According to ML-r²SCAN, Ni₂Pt₇Sr₃ (P4/mmm) has an Im ε_inter at ħω = 5 eV of 5.52. According to ML-r²SCAN, Rh₄Pt₃W₂ (C2/m) has an Im ε_inter at ħω = 5 eV of 7.85. At the ML-r²SCAN level, CuAuAl₆ (P4/mmm) shows an Im ε_inter at ħω = 5 eV of 3.70. According to ML-r²SCAN, Rh₁₂Ir₂₀Re₈Y₉La₆ (C2/m) has an Im ε_inter at ħω = 5 eV of 10.0. According to ML-r²SCAN, Li2La2Y2GaSn (R3m) has an Im ε_inter at ħω = 5 eV of 6.10. According to ML-r²SCAN, Zr6Pt2Pb (I4/mcm) has an Im ε_inter at ħω = 5 eV of 10.1. According to ML-r²SCAN, Nb₆CS₂ (C2/m) has an Im ε_inter at ħω = 5 eV of 10.7. At the ML-r²SCAN level, MnRh₃Ca₃ (Cmcm) shows an Im ε_inter at ħω = 5 eV of 4.56. According to ML-r²SCAN, In₃Au₄Sr (R-3m) has an Im ε_inter at ħω = 5 eV of 3.61. According to ML-r²SCAN, Fe₂AuSn₃ (P4/mmm) has an Im ε_inter at ħω = 5 eV of 7.49. At the ML-r²SCAN level, HfNi₂Ge (P4/mmm) shows an Im ε_inter at ħω = 5 eV of 11.9. According to ML-r²SCAN, Pd₅Ba₆ (P31m) has an Im ε_inter at ħω = 5 eV of 3.81. At the ML-r²SCAN level, Au₂SrSb₂ (P4/nmm) shows an Im ε_inter at ħω = 5 eV of 6.34. At the ML-r²SCAN+rVV10 level, Hf₄AsTe₅ (C2/m) shows an Im ε_inter at ħω = 5 eV of 9.5. At the ML-r²SCAN level, Rh₂BiSe₂ (P2₁/m) shows an Im ε_inter at ħω = 5 eV of 7.17. According to ML-r²SCAN, CoCa15 (P4/mmm) has an Im ε_inter at ħω = 5 eV of 2.06. According to ML-r²SCAN, Be₄PtAs (Cm) has an Im ε_inter at ħω = 5 eV of 10.4. According to ML-r²SCAN, Ag6Ga5Al (C2/m) has an Im ε_inter at ħω = 5 eV of 3.11. At the ML-r²SCAN level, HfOs3Ge2 (P6/mmm) shows an Im ε_inter at ħω = 5 eV of 10.8. At the ML-r²SCAN level, MoHfGe₄ (Cmmm) shows an Im ε_inter at ħω = 5 eV of 15.6. At the ML-r²SCAN level, In₆Cu₆Sc (Immm) shows an Im ε_inter at ħω = 5 eV of 5.97. According to ML-r²SCAN, Bi₂Cu₆LuSm₃Sr (P4/nmm) has an Im ε_inter at ħω = 5 eV of 8.00. At the ML-r²SCAN level, Pt₁₅Cr₃Nb₄Ta₈ (P4/mmm) shows an Im ε_inter at ħω = 5 eV of 11.8. According to ML-r²SCAN+rVV10, Y₁₂Si₃Te₂As₃O₄ (Cmm2) has an Im ε_inter at ħω = 5 eV of 7.41. At the ML-r²SCAN level, AuTiNiZn (Cc) shows an Im ε_inter at ħω = 5 eV of 7.74. At the ML-r²SCAN level, ZnCu₆PtBa₂ (R-3m) shows an Im ε_inter at ħω = 5 eV of 4.43. At the ML-r²SCAN level, PdMgLa (P-62m) shows an Im ε_inter at ħω = 5 eV of 5.85. According to ML-r²SCAN, Fe₄GeB (C2/c) has an Im ε_inter at ħω = 5 eV of 8.28. At the ML-r²SCAN level, CuIr₃Zr₂Se₄ (P-4m2) shows an Im ε_inter at ħω = 5 eV of 8.7. According to ML-r²SCAN, ZrNb2Si6 (C222) has an Im ε_inter at ħω = 5 eV of 20.0. At the ML-r²SCAN level, Au₅Ag₂MgBa₂ (Cmmm) shows an Im ε_inter at ħω = 5 eV of 4.80. According to ML-r²SCAN, Sr₃As₂Al₄ (C2/m) has an Im ε_inter at ħω = 5 eV of 6.59.